Predictions of a model fitted to DFT for materials that may not exist (not simulated directly)

Task: estimate the ML-HSE result for the (011) surface of As2Te2S (P21/c) (from the bulk band edges).
Answer: ionization energy 5.34 eV

Q: What does ML-r²SCAN give for the (010) Ce2Be2P4SN10 surface (Cmc21) (from the bulk band edges)?
A: The ionization energy is 5.23 eV.

Task: estimate the ML-r²SCAN result for the (0001) Sr5Nb4O15 surface (P-3c1) (from the bulk band edges).
Answer: ionization energy 5.61 eV

Task: estimate the ML-r²SCAN result for the (110) surface of LaBiAl2S6 (Pmn21) (from the bulk band edges).
Answer: ionization energy 6.52 eV

Task: estimate the ML-r²SCAN+rVV10 result for the (01-11) HgSe surface (P3221) (from the bulk band edges).
Answer: ionization energy 5.72 eV

Q: What does ML-r²SCAN give for the (011) Mg2Ge3O8 surface (P21) (from the bulk band edges)?
A: The ionization energy is 8.04 eV.

Task: estimate the ML-r²SCAN result for the (0001) SrHfO3 surface (R-3) (from the bulk band edges).
Answer: ionization energy 3.59 eV

Task: estimate the ML-r²SCAN+rVV10 result for the (100) U(P2S6)2 surface (I41/a) (from the bulk band edges).
Answer: ionization energy 6.26 eV